{"compound": "(0001) Li8O7 surface", "space_group": "P-6m2", "system": "from the bulk band edges", "method": "ML-HSE", "valence band maximum below the vacuum level [eV]": 4.16}
{"compound": "ScGaTe3 (scandium gallium telluride)", "space_group": "Cmc21", "system": "Te_{Ga}", "method": "ML-HSE", "remark": "further charges may be stable", "(0/-) acceptor level above the valence band [eV]": 0.55}
{"compound": "(010) GeSc2Te4 surface", "space_group": "C2/m", "method": "ML-r2SCAN+rVV10", "γ_surf [J/m^2]": 0.45}
{"compound": "SiO2–SrO–Sc2O3–La2O3 glass (49.7 mol% SiO2, 32 mol% SrO, 11.8 mol% Sc2O3, 6.5 mol% La2O3)", "method": "ML-r²SCAN", "remark": "a learned potential made the glass", "per-atom formation energy [eV atom⁻¹]": -3.32}
{"compound": "(010) GeMg2SiTe8Zn2 surface", "space_group": "Pnc2", "method": "ML-r2SCAN+rVV10", "valence band maximum below the vacuum level [eV]": 5.28}
{"compound": "AsAuCa2Mn2Po2", "space_group": "P63/mmc", "method": "ML-r²SCAN", "total (electronic + ionic) dielectric constant": 18.8}
{"compound": "monolayer SnS2 on MoSi2(110)", "method": "ML-r2SCAN+rVV10", "work of adhesion W_adh for rigid separation [J/m^2]": 2.64}
{"compound": "AgTi on amorphous SiO2", "method": "ML-r²SCAN", "remark": "a learned potential made the glass", "work of adhesion Wad for rigid separation [J/m^2]": 0.68}